Crystal; Functional; Remark; CBO (Zr0.6La0.4O1.8 − Si) [eV]
Si with an a-Zr0.6La0.4O1.8 overlayer; ML-r²SCAN with hybrid band edges; "a learned potential made the glass; this method failed a lab check"; 1.57